# Machine-learning estimates for known or invented materials

Task: estimate the ML-DFT (r2SCAN) result for neutral V_S in α-Ga2MnS4 (S-rich limit).
Answer: formation energy 2.4 eV

Q: What does ML-r2SCAN+rVV10 give for a neutral Al vacancy in AlAsS4 [I-4] (Al-rich)?
A: The formation energy is 4.9 eV.

Q: What does ML-DFT (r2SCAN) give for neutral V_O in Cr2NbHf4O12 [Pbam] (O-rich limit)?
A: The formation energy is 5.8 eV.

Task: estimate the ML-DFT (r2SCAN) result for neutral V_Hf in GaAuHf [P-62m] (Hf-rich limit).
Answer: formation energy 2.4 eV

Task: estimate the ML-DFT (r2SCAN) result for neutral V_S in ordered SrSe0.75S0.25 [R-3m] (S-rich limit).
Answer: formation energy 5.5 eV

Task: estimate the ML-DFT (r2SCAN) result for a neutral Hf vacancy in HfSi [Pnma] (Hf-rich).
Answer: formation energy 3.7 eV

Q: What does ML-DFT (r2SCAN) give for neutral V_N in ReCaN3 [C2/c] (N-rich limit)?
A: The formation energy is 1.9 eV.

Task: estimate the ML-r2SCAN+U result for neutral V_O in Cu3YO6 [C2/c] (O-rich limit).
Answer: formation energy 1.1 eV

Q: What does ML-DFT (r2SCAN) give for a neutral W vacancy in WCoP [Pnma] (W-rich)?
A: The formation energy is 0.2 eV.

Q: What does ML-DFT (r2SCAN) give for neutral V_O in Mo2CuSbO8 [C2/c] (O-rich limit)?
A: The formation energy is 3.9 eV.

Q: What does ML-DFT (r2SCAN) give for neutral V_Nb in Ir4RhNb5 [P4/mmm] (Nb-rich limit)?
A: The formation energy is 2.5 eV.

Task: estimate the ML-r2SCAN+U result for a neutral O vacancy in Li4FeMo3O12 [P1] (O-rich).
Answer: formation energy 4.4 eV